Surrogate-model predictions

[ML-HSE06 hybrid DFT] monoclinic HfO2 in P21/c, As on Hf's site next to interstitial Na: association energy (Fermi level at the host's own trapped hole's level, energy cost of separating the pair) = 0.25 eV
[ML-estimated HSE06 hybrid DFT] 2H-tungsten diselenide, Sn_W–V_W pair: association energy (neutral pair from neutral constituents, energy cost of separating the pair) = 0.87 eV
[ML-HSE06 hybrid DFT] tetragonal zirconium dioxide in P42/nmc, Al_i migration, tetragonal, +1 charge state: migration barrier = 1.85 eV
[ML-predicted HSE06 hybrid DFT] cubic magnesia in Fm-3m, Hf_Mg–I_O pair: association energy (Hf_Mg^× + I_O′ -> (Hf_Mg-I_O)′, energy cost of separating the pair) = 1.11 eV
[estimated HSE06 hybrid DFT] beta-Ga2O3 in C2/m, Al on Ga's site next to N on O's site: association energy (Al_Ga^× + N_O^•• -> (Al_Ga-N_O)^••, energy cost of separating the pair) = -0.32 eV
[ML-predicted HSE06 hybrid DFT] monoclinic HZO in Pc, Sc_Hf–V_Zr pair, long-range-ordered alloy: association energy (Sc_Hf′ + V_Zr′ -> (Sc_Hf-V_Zr)′′, energy cost of separating the pair) = 0.06 eV
[ML-estimated HSE06 hybrid DFT] Si2N2O in Cmc21, F on O's site next to Te on O's site: association energy (neutral pair from neutral constituents, energy cost of separating the pair) = 0.45 eV
[ML-predicted HSE06 hybrid DFT] theta-aluminum oxide, C_O–Mn_i pair: association energy (C_O′ + Mn_i^× -> (C_O-Mn_i)′, energy cost of separating the pair) = 1.72 eV
[ML-predicted HSE06 hybrid DFT] 4H-silicon carbide, Ag_Si–Ge_Si pair: association energy (Ag_Si^× + Ge_Si^× -> (Ag_Si-Ge_Si)^×, energy cost of separating the pair) = -0.07 eV
[ML-HSE06 hybrid DFT] zincblende aluminum arsenide, Ga_As–V_Al pair (remark: shallow levels aren't counted): (+/0) level's depth below the conduction band minimum = 1.69 eV
[estimated HSE06 hybrid DFT] rutile titania, Sn_Ti–Ta_Ti pair (remark: shallow levels aren't counted): (+/0) level relative to the valence band maximum = 3.18 eV
[estimated HSE06 hybrid DFT] rhombohedral LAO, Cd_La–P_Al pair: association energy (E_F at the VBM, energy cost of separating the pair) = 0.08 eV
[ML-predicted HSE06 hybrid DFT] diamond-cubic germanium, Bi_Ge–Cl_Ge pair (remark: shallow levels aren't counted): (0/-) level relative to the valence band maximum = 0.7 eV
[ML-predicted HSE06 hybrid DFT] cubic yttria, Cd_Y–W_Y pair: association energy (Cd_Y^× + W_Y^••• -> (Cd_Y-W_Y)^•••, energy cost of separating the pair) = 0.51 eV
[surrogate HSE06 hybrid DFT] zincblende gallium(III) phosphide, chlorine-for-phosphorus substitution adjacent to the vanadium interstitial (remark: shallow levels aren't counted): (2+/+) level relative to the valence band maximum = 1.05 eV
[ML-estimated r2SCAN meta-GGA] tetragonal germania in P42/mnm, carbon–vacancy pair moving on the oxygen sublattice, rutile, neutral: migration barrier = 2.89 eV
[ML-predicted HSE06 hybrid DFT] cubic carbon in Fd-3m, P_C–Mn_i pair: association energy (P_C^× + Mn_i^× -> (P_C-Mn_i)^×, energy cost of separating the pair) = 2.43 eV
[ML-predicted HSE06 hybrid DFT] h-BN in P63/mmc, Fe on B's site next to Y on B's site: association energy (Fe_B′ + Y_B^× -> (Fe_B-Y_B)′, energy cost of separating the pair) = 0.59 eV
[surrogate HSE06 hybrid DFT] wurtzite aluminum nitride, Mo_Al–Re_Al pair (remark: shallow levels aren't counted): (+/0) level relative to the valence band maximum = 3.24 eV
[ML-HSE06 hybrid DFT] diamond cubic Si in Fd-3m, Au on Si's site next to Pt on Si's site: association energy (E_F at the CBM, energy cost of separating the pair) = 1.39 eV
[estimated HSE06 hybrid DFT] alpha-gallium(III) nitride, Y_Ga–Ga_i pair: association energy (Y_Ga^× + Ga_i^••• -> (Y_Ga-Ga_i)^•••, energy cost of separating the pair) = 1 eV
[surrogate HSE06 hybrid DFT] bixbyite indium(III) oxide in Ia-3, Ca_In–Si_In pair (remark: shallow levels aren't counted): (2+/+) level relative to the valence band maximum = 0.36 eV
[surrogate HSE06 hybrid DFT] CuAu-I ordered InGaAs2 in P-4m2, Hf on Ga's site next to Zn on In's site, an ordered alloy: association energy (neutral pair from neutral constituents, energy cost of separating the pair) = 0.94 eV
[ML-HSE06 hybrid DFT] cubic copper(I) oxide in Pn-3m, La_Cu–Ta_Cu pair (remark: shallow levels aren't counted): (4+/3+) level relative to the valence band maximum = 0.32 eV